Estimates, from a fitted model

For each compound: ML-estimated E_g [eV]; ML-estimated melting point [kelvin]
Ga2CoSe4 is 1.9 1287
Bi2Te2.94Mg0.06 is 0.22 849
Sr2.4Ca0.6Bi1.06N0.97O0.05 is 0.9 1670
LaGd3S6 is 2.2 1896
Na4GeSe4 is 2.5 941
Sb2S2.13Se0.87 [Pnma] is 1.4 819
K2TiCu2Te4 is 1.2 1133
FeSb2O4Cl [C2/m] is 2.1 1037
Al0.9Ga0.1As0.533Sb0.467 is 1.6 1375
Al1.71Ga0.29HgS4 is 3.2 1336
NaCo0.99Ca0.01O2 is 1.9 1831
In2Se1.76S1.24 is 1.9 1129
NaScSe1.9S0.1 [R-3m] is 2.3 1577
CsYb0.96Cu0.04ZnS3 is 2.6 1476
Co0.74Ni0.26TiO3 is 2.2 1748
AgPr0.67In0.33S2 is 1.9 1339